(1110)-oriented MgHg₂Cd₂Te₅ surface (I4̄m2), from the bulk band edges by ML-HSE06 => ionisation energy 5.57 eV
MnFe₇ (Fm3̄m), interstitial iron diffusion, path: the easiest by ML-r²SCAN on a learned potential's paths => migration energy barrier 0.25 eV
Mo (Im-3m), dilute Te solute by ML-r²SCAN => solution energy referenced to the solute's elemental chemical potential 1.59 eV
non-crystalline Na₀.₅₃W₀.₂₄La₀.₂₃Ox by ML-r²SCAN with HSE06's shift (remark: a learned potential made the glass; this method failed a lab check) => predicted Tauc-plot optical bandgap 4.43 eV
(111)-oriented InPb₃ surface (P4̄m2) by ML-r²SCAN+rVV10 => surface energy 0.49 J m⁻²
ZnCo3Fe8O16 (P-4m2) by ML-r²SCAN => ΔHf -1.63 eV/atom
amorphous As39Ge20S41 by ML-r²SCAN+D3 (remark: a learned potential made the glass) => form. energy -0.08 eV/atom
ML PdSe₂ contacted by CuZn(110) by ML-r²SCAN+rVV10 with HSE06 band edges (remark: this method failed a lab check) => electron injection barrier 0.94 eV
La₂Cr₂B₂C (C2/m) by ML-r²SCAN => shear modulus of elasticity 50 GPa
ML α-In₂Se₃ (tetrahedral In down) contacted by Mg(101̄0) by ML-r²SCAN+rVV10 with HSE06 band edges (remark: this method failed a lab check) => electron injection barrier 0.01 eV
Ac₂Te₂S (R3̄m), antisite sulfur on the actinium sublattice (S_{Ac}) by ML-DD-RSH-CAM (remark: further charges may be stable) => transition level ε(0/-) measured from the VBM 0.85 eV
Ta2Si on F-terminated diamond(001) by ML-r²SCAN with HSE06 band edges (remark: this method failed a lab check) => electron injection barrier 0.87 eV
Al(SH)₂I·2H₂O (C2/c) by ML-r²SCAN+rVV10 => conduction-band effective mass 0.49 m0
orthorhombic CsS(010)/orthorhombic LaYO₃(100) junction by ML-r²SCAN+rVV10 with HSE06 band edges => valence band offset (film relative to the substrate) 1.44 eV
Ti2PbC (P63/mmc), (10-11) surface by ML-r²SCAN => surface energy 1.56 J m⁻²
BaMgAl (P2₁3) by ML-r²SCAN => bulk resistivity at room temperature 102 μΩ-cm